Learned estimates of DFT results for possibly hypothetical materials.

When an a-Tm<sub>0.9</sub>Nb<sub>0.1</sub>O<sub>1.6</sub>/Ge gate stack is calculated with ML-r2SCAN with hybrid band edges (remark: a learned potential made the glass; this method failed a lab check; 4f levels left out), the electron barrier height is 2.52 eV.
We ran ML-r2SCAN with hybrid band edges on an a-Ca<sub>0.7</sub>Hf<sub>0.3</sub>O<sub>1.3</sub>/4H-SiC gate stack (remark: a learned potential made the glass; this method failed a lab check) and found that its electron barrier height is -0.18 eV.
When an a-Al<sub>0.8</sub>B<sub>0.2</sub>O<sub>0.6</sub>N<sub>0.6</sub>/ML WS<sub>2</sub> gate stack is calculated with ML-r2SCAN with hybrid band edges (remark: a learned potential made the glass; this method failed a lab check), the electron barrier height is 1.67 eV.
When an a-Zn<sub>0.6</sub>Ho<sub>0.4</sub>O<sub>1.2</sub>/SiGe gate stack is calculated with ML-r2SCAN with hybrid band edges (remark: a learned potential made the glass; this method failed a lab check; 4f levels left out), the electron barrier height is 0.56 eV.
When amorphous Sr0.7Zr0.3O1.3 on 4H-SiC is calculated with ML-r2SCAN with hybrid band edges (remark: a learned potential made the glass; this method failed a lab check), the electron barrier height is -0.22 eV.
We ran ML-r2SCAN with hybrid band edges on an a-Ge<sub>0.8</sub>Hf<sub>0.2</sub>O<sub>1.45</sub>Pr<sub>0.36</sub>/GaN gate stack (remark: a learned potential made the glass; this method failed a lab check; 4f levels left out) and found that its electron barrier height is 1.08 eV.
When an a-GeS<sub>1.71</sub>N<sub>0.19</sub>/AlGaAs<sub>2</sub> gate stack is calculated with ML-r2SCAN with hybrid band edges (remark: a learned potential made the glass; this method failed a lab check), the electron barrier height is 0.75 eV.
We ran ML-r2SCAN with hybrid band edges on amorphous Y0.7Al0.3O1.5 on InSb (remark: a learned potential made the glass; this method failed a lab check) and found that its electron barrier height is 3.22 eV.
We ran ML-r2SCAN with hybrid band edges on an a-Hf<sub>0.7</sub>Ga<sub>0.3</sub>O<sub>1.85</sub>/Si gate stack (remark: a learned potential made the glass; this method failed a lab check) and found that its electron barrier height is 1.18 eV.
We ran ML-r2SCAN with hybrid band edges on amorphous Nb1O1.82N0.45 on monolayer WSe2 (remark: a learned potential made the glass; this method failed a lab check) and found that its electron barrier height is -0.64 eV.
We ran ML-r2SCAN with hybrid band edges on an a-La<sub>0.9</sub>N<sub>0.1</sub>O<sub>1.5</sub>/GaN gate stack (remark: a learned potential made the glass; this method failed a lab check) and found that its electron barrier height is 1.57 eV.
We ran ML-r2SCAN with hybrid band edges on an a-BaMgO<sub>2</sub>/4H-SiC gate stack (remark: a learned potential made the glass; this method failed a lab check) and found that its electron barrier height is -0.02 eV.